monolayer MoSi2N4 in contact with RuO2(110) / ML-r2SCAN+rVV10 with HSE06 band edges (remark: this method failed a lab check) / barrier height ΦBn 1.5 eV